Estimates for ideal, clean interfaces

| Formula | Theory | Remark | Work of separation [J/m²] |
|---|---|---|---|
| Ba (110) deposited on Na₂O (111) | estimated r²SCAN+rVV10 | this method failed a lab check: a work of adhesion's change between two substrates | 0.42 |
| cubic Mo (111)/W (110) [Im3̄m] stack | estimated r²SCAN+rVV10 | - | 4.94 |
| P63/mmc Ta2GaC(0001) on P6/mmm YGa2(10-11) | estimated r²SCAN+rVV10 | - | 3.62 |
| orthorhombic CuSe₂ (101)/cubic Fe (100) stack | estimated r²SCAN+rVV10 | - | 2.97 |
| Fm-3m Pd(100) on P-43m Cu3NbSe4(100) | estimated r²SCAN+rVV10 | this method failed a lab check: work of separation | 1.75 |
| Fd-3m LaRu2(100) on P-31m SrSb2O6(10-12) | estimated r²SCAN+rVV10 | this method failed a lab check: work of separation | 2.92 |
| I4/mmm TiAl3(001) on P4/mmm NbIr(110) | estimated r²SCAN+rVV10 | - | 4.3 |
| monoclinic LaTaO₄ (100)/cubic RbCaF₃ (110) stack | estimated r²SCAN+rVV10 | - | 0.82 |
| Sr(111) on Mo5Si3(101) (W5Si3 structure) | estimated r²SCAN+rVV10 | this method has passed no lab check, and failed one on pairs that react | 2.2 |
| Pnma PtSi(011) on Im-3m Mo(110) | estimated r²SCAN+rVV10 | - | 3.8 |
| orthorhombic AlGaN₂ (100) [wurtzite (11-20)]/rhombohedral CaPdF₆ (011̄2) stack | estimated r²SCAN+rVV10 | - | 2.62 |
| hexagonal LaGa₂ (101̄1)/tetragonal SrS₂ (112) stack | estimated r²SCAN+rVV10 | this method failed a lab check: work of separation | 1.51 |
| tetragonal Mo₂N (101)/cubic Si (111) stack | estimated r²SCAN+rVV10 | this method failed a lab check: work of separation | 4.08 |
| tetragonal Nb₄O₅ (100)/rhombohedral Y₆WO₁₂ (011̄2) stack | estimated r²SCAN+rVV10 | this method failed a lab check: work of separation | 2.13 |
| hexagonal La (0001)/cubic PrMg (111) stack | estimated r²SCAN+rVV10 | - | 1.71 |
| Fm-3m CaF2(110) on Fm-3m NaF(100) | estimated r²SCAN+rVV10 | - | 0.55 |